Task: estimate the ML-r²SCAN+rVV10 result for orthorhombic Na4AgH5 (Pna2_1).
Answer: ρ 2.51 g/cm3